Machine-learning estimates, not calculations

| Crystal | Symmetry | System | Method | Binding energy for Cl_O(+1) + C_i(-2) → Cl_O–C_i(-1) [eV] |
|---|---|---|---|---|
| hexagonal La2O3 | P-3m1 | Cl at an O site paired with a C interstitial | estimated HSE06 | 0.62 |